Estimated by a model fitted to DFT

Formula  Functional  Remark  Ideal work of separation [J m-2]
FeBO₃(0001) covered by TiB(101)  ML-r²SCAN+rVV10  this method failed a lab check: work of separation  3.6
P6222 NbSi2(10-10) on I4/mmm Pt2Si(112)  ML-r²SCAN+rVV10  -  3.1
Fm-3m HfN(100) on I-42d CuPN2(101)  ML-r²SCAN+rVV10  this method failed a lab check: work of separation  2.7
RuSi(110) covered by Pt₂Si(112)  ML-r²SCAN+rVV10  this method failed a lab check: work of separation  3.2